Estimates for ideal, clean interfaces

Crystal & Theory & Remark & Ideal work of separation [J m⁻²] \\
\hline
P4/mmm FePt(001) on P-3m1 CaZn2As2(0001) & ML-r2SCAN+rVV10 & this method failed a lab check: work of separation & 2.46 \\
P63/mmc Ti(10-11) on Pnma Cr3C2(100) & ML-r2SCAN+rVV10 & - & 5.68 \\
P63/mmc Zr2InN(0001) on Fm-3m Li2O(111) & ML-r2SCAN+rVV10 & this method failed a lab check: work of separation & 1.16 \\
Pr$_2$O$_2$Se(0001) [P$\bar{3}$m1] with a Ni$_3$Sn$_4$(001) [C2/m] overlayer & ML-r2SCAN+rVV10 & this method failed a lab check: work of separation & 0.94 \\
K$_2$S$_3$(010) [Cmc2$_1$] with a Ni$_2$Si(100) [Pnma] overlayer & ML-r2SCAN+rVV10 & this method failed a lab check: work of separation & 1.91 \\
SrCl$_2$(111) [Fm$\bar{3}$m] with a ZrSiS(001) [P4/nmm] overlayer & ML-r2SCAN+rVV10 & this method failed a lab check: work of separation & 0.2 \\
Sb(0001) [R$\bar{3}$m] with a TiSi$_2$(021) [Cmcm] overlayer & ML-r2SCAN+rVV10 & - & 0.79 \\
Ti$_2$C(110) [Fd$\bar{3}$m] with a FeRh(100) [Pm$\bar{3}$m] overlayer & ML-r2SCAN+rVV10 & - & 4.51 \\